Properties predicted by machine learning for real and hypothetical materials (not simulated directly).

Formula; Symmetry; Method; Result
Ac₂BSbO₆; Pna2₁, no. 33; ML-r2SCAN meta-GGA; longitudinal piezoelectric g constant maximised over direction 34 mV m/N
RuH6BrN2NaSe2; Pmn21; ML-r²SCAN+rVV10; CB1–CB2 separation 0.01 eV